Surrogate-model predictions

ML-r2SCAN+rVV10 gives YGa2 (11-20) [P6/mmm]/BeTe (111)B [F-43m] (remark: this method failed a lab check: work of separation) an interfacial work of separation of 1.22 J/m^2. ML-r2SCAN+rVV10 predicts that MoC (10-10) [P-6m2]/Be (0001) [P63/mmc] has an interfacial work of separation of 4.52 J/m^2. ML-r2SCAN+rVV10 gives Re (0001) on a HfO2 (111) (baddeleyite type) substrate (remark: this method failed a lab check: a work of adhesion's change between two substrates) an interfacial work of separation of 1.51 J/m^2. ML-r2SCAN+rVV10 predicts that Pbam Y4C5(100) on P63/mmc Cd(10-10) has an interfacial work of separation of 1.33 J/m^2. ML-r2SCAN+rVV10 gives MoB (001) [I41/amd]/ScGe2 (021) [Cmcm] an interfacial work of separation of 2.66 J/m^2. ML-r2SCAN+rVV10 predicts that Ru2Si (001) [Pnma]/YSF (0001) [P63/mmc] (remark: this method failed a lab check: work of separation) has an interfacial work of separation of 0.65 J/m^2. ML-r2SCAN+rVV10 gives LaAlO3 (11-20) [R-3c]/BeO (10-10) [P63mc] an interfacial work of separation of 1.05 J/m^2. ML-r2SCAN+rVV10 predicts that Na (110) on a rock salt-type ZrN (110) substrate (remark: this method has passed no lab check, and failed one on pairs that react) has an interfacial work of separation of 1.24 J/m^2. ML-r2SCAN+rVV10 predicts that Sm2O2S (0001) [P-3m1]/TiO2 (110) [P42/mnm] has an interfacial work of separation of 1.24 J/m^2. ML-r2SCAN+rVV10 gives Nb3Sn (110) [Pm-3n]/ZnSnSb2 (110) [I-42d] (remark: this method failed a lab check: work of separation) an interfacial work of separation of 3.06 J/m^2. ML-r2SCAN+rVV10 gives P63/mmc Be(10-11) on Pmna PdP2O6(210) (remark: this method failed a lab check: work of separation) an interfacial work of separation of 2.26 J/m^2. ML-r2SCAN+rVV10 predicts that YbHg (110) [Pm-3m]/Pd7Se4 (010) [P21212] has an interfacial work of separation of 2.9 J/m^2.